Crystal, Space group, Method, Result
cubic Ca₃BiN(100)/tetragonal CuGaSe₂(101) heterojunction, -, ML-r2SCAN+rVV10 with HSE06 band edges, hole barrier from Ca₃BiN into CuGaSe₂ 1.24 eV
gallium sesquisulfide, I-42d, ML-r2SCAN, r2SCAN-calculated ε_inf 5.42